C8H14N2O9Ca(100) surface (C2/c), from the bulk band edges; ML-hybrid DFT (HSE06); ionization potential 6.8 eV
RhGa on Si(111); ML-r2SCAN with HSE06 band edges (remark: this method failed a lab check); ΦBn 0.7 eV
interface of CdSe with InxAl1−xAs (x = 0.5625) on GaSb(001); ML-HSE06 with spin–orbit coupling (remark: this method failed a lab check); valence band offset of CdSe with respect to In0.5625Al0.4375As -0.7 eV
interface of β-AlxIn1−xGaO3 (x = 0.5) with β-(AlxGa1−x)2O3 (x = 0.375) on β-Ga2O3(−201); an ML model of a dielectric-dependent hybrid with spin–orbit coupling (remark: this method failed a lab check); valence band offset of β-Al0.5In0.5GaO3 with respect to β-Al0.75Ga1.25O3 0.5 eV